# Estimates from a network trained on simulations (not first-principles results)

| crystal | symmetry | system | theory | remark | result |
|---|---|---|---|---|---|
| YAlP2 | P63mc | - | ML-HSE | - | estimated bandgap 0.96 eV |
| Th3Te5S | C2/m | (010) surface | ML-RPBE | - | RPBE-calculated hydrogen adsorption energy ΔE_H* 0.21 eV |
| Li4GeO4 (lithium orthogermanate) | #63 | point defect Ru_{Ge} | ML-DD-RSH-CAM | further charges may be stable | E(0/1-) - E_VBM 6.69 eV |
| Al4Si12BiMo7 | C2221 | - | ML-r²SCAN | - | estimated bandgap 0.00 eV |
| Mn5HfRh4 | C2/m | (310) surface | ML-r²SCAN | - | electron work function 4.24 eV |
| Y5Sn4(111) surface | #62 | - | ML-r²SCAN | - | surface energy σ 1.09 J/m^2 |
| RuN (ruthenium nitride) | #221 | - | ML-GGA-PBEsol | - | E_f 0.16 eV atom⁻¹ |
| Ba8La7YAg8Te24 | #11 | - | ML-r²SCAN and r²SCAN+rVV10 | - | static dielectric constant κ 15.7 |
| 41.8Bi2O3·58.2MgO glass | - | - | ML-r²SCAN+rVV10 | a learned potential made the glass | ΔEf -1.83 eV atom⁻¹ |
| AlSb0.125As0.875/AlSb on GaAs(001) | - | - | ML-HSE06 + SOC | this method failed a lab check | barrier height for electrons going from AlAs0.875Sb0.125 to AlSb -0.08 eV |
| Zr4NbRu5 | P4/mmm | (101) surface | ML-r²SCAN | - | electron work function 3.67 eV |
| YRhSe3 | #77 | pair of Rh_Y and Y_Rh antisite defects, charge: 0 | ML-r²SCAN | - | formation energy of a pair of neighbouring anti-site defects 2.33 eV |
| β-Al0.25In0.25Ga1.5O3/β-AlGaO3 on β-Al0.75Ga1.25O3(−201) | - | - | an ML model of a dielectric-dependent hybrid + SOC | this method failed a lab check | barrier height for electrons going from β-Al0.25In0.25Ga1.5O3 to β-AlGaO3 0.80 eV |
| BeSnAs2 | #122 | point defect Ga_{As} | ML-r²SCAN with HSE06 band edges | further charges may be stable | E(0/1-) - E_VBM 0.54 eV |
| Ta6Zn7 | #166 | neutral point defect V_{Zn}, Zn-rich | ML-r²SCAN | - | formation enthalpy 2.23 eV |
| PtSi(100) [Pnma] on a Ga2Se3(010) [Cc] substrate | - | - | ML-r²SCAN+rVV10 | this method failed a lab check | interfacial work of separation 1.18 J/m^2 |